Values estimated by a neural network (not simulated directly).

(010)-oriented orthorhombic Ca₂PbSe₃ surface (space group Immm, no. 71); ML-r2SCAN; surface energy σ 0.38 J/m2